Approximate values from a learned model for real and hypothetical materials.

According to ML-HSE06 + SOC, the Ga₀.₆₈₇₅In₀.₃₁₂₅N–Ga₀.₂₅Al₀.₇₅N heterointerface, coherently strained to (0001)-oriented AlN (remark: this method failed a lab check) has a ΔE_c (Al₀.₇₅Ga₀.₂₅N relative to In₀.₃₁₂₅Ga₀.₆₈₇₅N) of 1.72 eV.